# Machine-learning estimates (not calculations)

TlTaS4 (C2/c), at 300 K | ML-r2SCAN+rVV10 | phonon thermal conductivity of the isotopically pure crystal: 0.73 W m-1 K-1
rhombohedral Y₂MgSe₄ (R3̄m, No. 166), lithium at the magnesium position | ML-r2SCAN+rVV10 with HSE06 band edges (remark: further charges may be stable) | E(0/−) - E_VBM: 0.22 eV
tetragonal Mg₅Au₄In (P4/mmm, No. 123) | ML-r²SCAN | bulk modulus: 76 GPa
P2₁/c NdSe₂(100)/R3̄m RbDyO₂(101̄1) heterojunction | ML-r2SCAN+rVV10 with HSE06 band edges (remark: 4f levels left out) | hole barrier from the film into the substrate: 2.02 eV
CsRb2TlAt4 (P4/mmm) | ML-r2SCAN+rVV10 | predicted E_g: 2.70 eV
MgCd2MnTe4 (P1) | ML-r²SCAN | ion-clamped dielectric constant (r²SCAN): 6.52
interface of In₀.₃₁₂₅Al₀.₁₈₇₅Ga₀.₅Sb with In₀.₈₇₅Ga₀.₁₂₅As₀.₈₇₅Sb₀.₁₂₅, pseudomorphic on InP(001) | ML-HSE06 + SOC (remark: this method failed a lab check) | electron barrier from the first layer into the second layer: -0.92 eV
orthorhombic Tl₂FeSnTe₄ (P2₁2₁2₁, No. 19) | ML-r2SCAN+rVV10 and PBEsol+U | static dielectric constant: 28.1